Surrogate-model predictions

## cubic NbFeSb(100)/tetragonal CdGeAs2(100)
estimated r2SCAN+rVV10 results
work of separation: 2.5 J/m²